Estimates for ideal, clean interfaces

Q: What does surrogate r²SCAN+rVV10 give for Ca(111) on ReB2(11−20) (rhenium diboride structure) (remark: this method has passed no lab check, and failed one on pairs that react)?
A: The work of separation is 3 J/m².

Task: estimate the surrogate r²SCAN+rVV10 result for the cubic InP(100)/tetragonal BiOCl(001) interface.
Answer: work of separation 0.2 J/m²

Task: estimate the surrogate r²SCAN+rVV10 result for the monoclinic HfTe₃(001)/cubic BaSnO₃(110) interface (remark: this method failed a lab check: work of separation).
Answer: work of separation 0.7 J/m²

Q: What does surrogate r²SCAN+rVV10 give for the orthorhombic PdGe(111)/tetragonal Ta₂Se(001) interface?
A: The work of separation is 1 J/m².

Q: What does surrogate r²SCAN+rVV10 give for the L12 NbRh₃(100)/tetragonal V₃B₂(110) interface?
A: The work of separation is 5.5 J/m².

Q: What does surrogate r²SCAN+rVV10 give for the α-Ga(001)/body-centered cubic K(111) interface?
A: The work of separation is 1.2 J/m².

Task: estimate the surrogate r²SCAN+rVV10 result for the hexagonal Hf(101̄0)/rhombohedral CsICl₂(123̄2) interface (remark: this method failed a lab check: work of separation).
Answer: work of separation 2.5 J/m²

Task: estimate the surrogate r²SCAN+rVV10 result for the face-centered cubic Rh(110)/B2 PrHg(111) interface.
Answer: work of separation 4 J/m²

Task: estimate the surrogate r²SCAN+rVV10 result for the hexagonal Ru(0001)/Cu3Au-type VIr₃(110) interface.
Answer: work of separation 5.1 J/m²

Task: estimate the surrogate r²SCAN+rVV10 result for the tetragonal Sn(101)/tetragonal FeNi(100) interface.
Answer: work of separation 2.9 J/m²

Task: estimate the surrogate r²SCAN+rVV10 result for Pm-3m RbGeI3(100) on P3121 BaZnO2(01-12).
Answer: work of separation 0.8 J/m²

Q: What does surrogate r²SCAN+rVV10 give for the cubic LiCl(100)/tetragonal Sr₄As₂O(001) interface?
A: The work of separation is 0.5 J/m².

Task: estimate the surrogate r²SCAN+rVV10 result for the cubic BeS(110)/monoclinic BaBiO₃(101̄) interface.
Answer: work of separation 1.6 J/m²

Task: estimate the surrogate r²SCAN+rVV10 result for the monoclinic Pd₇Se₂(100)/cubic Co₂MnSi(110) interface.
Answer: work of separation 3.1 J/m²

Task: estimate the surrogate r²SCAN+rVV10 result for Ni(111) on YB6(111) (calcium hexaboride structure) (remark: this method has passed no lab check, and failed one on pairs that react).
Answer: work of separation 3.1 J/m²

Task: estimate the surrogate r²SCAN+rVV10 result for the orthorhombic PtSi(100)/trigonal BaMg₂Sb₂(101̄1) interface (remark: this method failed a lab check: work of separation).
Answer: work of separation 1.3 J/m²

Task: estimate the surrogate r²SCAN+rVV10 result for the orthorhombic KCuO₂(010)/tetragonal BaO₂(001) interface.
Answer: work of separation 0.2 J/m²

Task: estimate the surrogate r²SCAN+rVV10 result for the orthorhombic ScSi(010)/orthorhombic RuAs₂(001) interface (remark: this method failed a lab check: work of separation).
Answer: work of separation 2.6 J/m²

Q: What does surrogate r²SCAN+rVV10 give for R-3m PtCoO2(0001) on P-3m1 MgI2(0001) (remark: this method failed a lab check: work of separation)?
A: The work of separation is 0.9 J/m².

Task: estimate the surrogate r²SCAN+rVV10 result for the monoclinic TaON(100)/tetragonal MnF₂(100) interface.
Answer: work of separation 1.5 J/m²

Task: estimate the surrogate r²SCAN+rVV10 result for Fm-3m DyH2(110) on Pm-3m SrMnO3(100) (remark: this method failed a lab check: work of separation).
Answer: work of separation 3.1 J/m²

Task: estimate the surrogate r²SCAN+rVV10 result for Cmcm CrB(021) on Fd-3m C(111) (remark: this method failed a lab check: work of separation).
Answer: work of separation 6.3 J/m²

Q: What does surrogate r²SCAN+rVV10 give for Pnma PtSi(100) on Pnma GdGaO3(110) (remark: this method failed a lab check: work of separation)?
A: The work of separation is 1.6 J/m².

Task: estimate the surrogate r²SCAN+rVV10 result for P41212 Ti5Si4(001) on Pmn21 Ag3PS4(100) (remark: this method failed a lab check: work of separation).
Answer: work of separation 2.6 J/m²

Q: What does surrogate r²SCAN+rVV10 give for the tetragonal CoPt(100)/anti-K2NiF4-type Ca₄P₂O(001) interface (remark: this method failed a lab check: work of separation)?
A: The work of separation is 1.9 J/m².

Task: estimate the surrogate r²SCAN+rVV10 result for a film of Ti(0001) on calcite-type CaCO₃(101̄4) (remark: this method failed a lab check: a work of adhesion's change between two substrates).
Answer: work of separation 1.2 J/m²

Task: estimate the surrogate r²SCAN+rVV10 result for the C54 RuAl₂(111)/orthorhombic Li₂PdO₂(001) interface.
Answer: work of separation 2 J/m²

Q: What does surrogate r²SCAN+rVV10 give for the orthorhombic PtGe(001)/L12 VRh₃(100) interface?
A: The work of separation is 3.9 J/m².

Task: estimate the surrogate r²SCAN+rVV10 result for a film of CuAu(101) on zircon-type ZrSiO₄(101) (remark: this method failed a lab check: a work of adhesion's change between two substrates).
Answer: work of separation 1 J/m²

Q: What does surrogate r²SCAN+rVV10 give for the tetragonal Hf₃Te₂(001)/rhombohedral BaTiF₆(101̄0) interface (remark: this method failed a lab check: work of separation)?
A: The work of separation is 0.2 J/m².

Task: estimate the surrogate r²SCAN+rVV10 result for the CsCl-type YbPd(111)/orthorhombic IrSi(010) interface.
Answer: work of separation 3.3 J/m²

Q: What does surrogate r²SCAN+rVV10 give for P-4m2 HgCdTe2(100) [zincblende (110)] on F-43m YNiSb(100)?
A: The work of separation is 1.2 J/m².